Machine-learning estimates, not calculations

According to ML-predicted HSE06, N in place of one C atom beside Bi substituting for C in 4H-SiC (P63mc) has a neutral complex dissociation energy of 1.45 eV.
According to ML-HSE06, the Re-on-Hf substitution as a nearest neighbour of the Cu_i defect in monoclinic HfO2 (P21/c) has a reaction energy gain for Re_Hf(+2) + Cu_i(+1) → Re_Hf–Cu_i(+3) of -0.04 eV.